Task: estimate the ML-r²SCAN result for YbMnSiO₅ (P1̄, No. 2).
Answer: B/G 2.07

Task: estimate the ML-r²SCAN+rVV10 result for Ba₄CaTe₅ (R3̄m, No. 166).
Answer: B/G 1.74

Q: What does ML-r²SCAN give for HfNb₅B₆ (C2/m, No. 12)?
A: The B/G is 1.33.

Task: estimate the ML-r²SCAN result for BaSb3Si (P4/nmm).
Answer: B/G 2.19

Task: estimate the ML-r²SCAN result for Hf₃NiIr₂Zr₂Al (Amm2, No. 38).
Answer: B/G 2.65

Task: estimate the ML-r²SCAN result for Sc₅TiAl₃ (Immm, No. 71).
Answer: B/G 1.53

Task: estimate the ML-r²SCAN result for Ba2CaGa2 (P4/mbm).
Answer: B/G 2.03

Q: What does ML-r²SCAN give for DyPdAs (Pnma, No. 62)?
A: The B/G is 2.08.

Q: What does ML-r²SCAN+rVV10 give for C₂₈H₂₄NiN₁₈ (P1̄, No. 2)?
A: The B/G is 2.57.

Q: What does ML-r²SCAN give for YAg₃Se₃ (P3̄1m, No. 162)?
A: The B/G is 3.36.

Q: What does ML-r²SCAN+rVV10 give for BaSiB₂Se₆ (P1, No. 1)?
A: The B/G is 1.70.

Task: estimate the ML-r²SCAN result for LaRh2Bi2 (P21/m).
Answer: B/G 4.94

Q: What does ML-r²SCAN give for GeMo₂N₄ (Cmc2₁, No. 36)?
A: The B/G is 1.61.

Q: What does ML-r²SCAN give for Co2PdB (C2/m)?
A: The B/G is 3.09.

Q: What does ML-r²SCAN+rVV10 give for PtHfF6 (C2/m)?
A: The B/G is 2.19.

Q: What does ML-r²SCAN give for Hf3Ag3Bi4 (I-43d)?
A: The B/G is 2.89.

Task: estimate the ML-r²SCAN result for ScFe₂Sb₃ (P6₃/mmc, No. 194).
Answer: B/G 1.76

Q: What does ML-r²SCAN give for Ni₂PdTe₂ (P2₁/m, No. 11)?
A: The B/G is 3.05.

Q: What does ML-r²SCAN+rVV10 give for YBSeIF₉ (P2₁/c, No. 14)?
A: The B/G is 1.66.

Task: estimate the ML-r²SCAN+U result for Mg₂V₃FeSe₄O₂₀ (P1̄, No. 2).
Answer: B/G 1.76

Task: estimate the ML-r²SCAN result for MgRh₆Bi₄ (P6̄m2, No. 187).
Answer: B/G 4.61

Q: What does ML-r²SCAN give for GdBeC₂ (P4₂/mbc, No. 135)?
A: The B/G is 1.45.

Task: estimate the ML-r²SCAN result for ZnNi₂ (I4/mmm, No. 139).
Answer: B/G 2.40

Q: What does ML-r²SCAN give for Fe₂In₃ (P3̄m1, No. 164)?
A: The B/G is 1.87.